{"formula": "Ag2MgGeS4", "sg": "P-1", "xc": "ML-r2SCAN", "ε∞ (r2SCAN)": 5.65}
{"formula": "K2SiS4", "sg": "R3", "xc": "ML-r2SCAN", "ε∞ (r2SCAN)": 3.48}